These calculated values have been blurred a little, so none is exact.

What does approximate r2SCAN+rVV10 with HSE06 band edges give for the valence band offset of WSeS with respect to BiTeBr of the BiTeBr/WSeS vdW heterojunction (remark: this method failed a lab check: barrier for holes)? 0.3 eV.
In the approximate r2SCAN+rVV10 with HSE06 band edges description of the ZrS3/WSe2 vdW heterojunction (remark: this method failed a lab check: barrier for holes), the valence band offset of WSe2 with respect to ZrS3 is about 0.84 eV.
For GaSe on ZnPS3 (remark: this method failed a lab check: barrier for holes), approximate r2SCAN+rVV10 with HSE06 band edges gives the valence band offset of ZnPS3 with respect to GaSe as -0.51 eV.
We consider LaOCl on HgI2 (remark: this method failed a lab check: barrier for holes), for which the approximate r2SCAN+rVV10 with HSE06 band edges valence band offset of HgI2 with respect to LaOCl is about 1.2 eV.
Property: valence band offset of ZrSe2 with respect to MoTeS; system: the MoTeS/ZrSe2 vdW heterojunction (remark: this method failed a lab check: barrier for holes); approximate r2SCAN+rVV10 with HSE06 band edges value: about 0.04 eV.
Q: What is the approximate r2SCAN+rVV10 with HSE06 band edges valence band offset of TiNBr with respect to WSe2 for the WSe2/TiNBr vdW heterojunction (remark: unreliable, as it has next to no gap; this method failed a lab check: barrier for holes)? A: about -1.48 eV.
For the valence band offset of PtSTe with respect to WSeTe for WSeTe on PtSTe (remark: this method failed a lab check: barrier for holes), the approximate r2SCAN+rVV10 with HSE06 band edges value is about -0.18 eV.
The approximate r2SCAN+rVV10 with HSE06 band edges result for the valence band offset of WSi2N4 with respect to YOI of YOI on WSi2N4 (remark: this method failed a lab check: barrier for holes) is about 1.06 eV.
The value we adopt for the approximate r2SCAN+rVV10 with HSE06 band edges valence band offset of ZrSSe with respect to BN of the BN/ZrSSe vdW heterojunction (remark: this method failed a lab check: barrier for holes) is about 0.17 eV.
With approximate r2SCAN+rVV10 with HSE06 band edges, the valence band offset of Bi2Te2Se with respect to MoSi2N4 for MoSi2N4 on Bi2Te2Se (remark: this method failed a lab check: barrier for holes) is about 0.5 eV.
